Output of a DFT surrogate for possibly hypothetical materials:

monoclinic In$_{15}$ScSe$_8$Si$_8$ (space group C2) by ML-r2SCANh -> predicted band gap 1.24 eV
tetragonal CsO$_3$P (space group P$\bar{4}$c2) by ML-r2SCAN meta-GGA -> formation energy from the elements -2.42 eV/atom
Tc$_3$Ca/a-HfO$_2$ interface by ML-r2SCAN meta-GGA (remark: a learned potential made the glass) -> unrelaxed W$_{sep}$ 2.73 J m⁻²
amorphous Mo67Zr33 by ML-r2SCAN meta-GGA (remark: a learned potential made the glass; the modulus is about 15% above a fully relaxed glass's) -> elastic modulus 110 GPa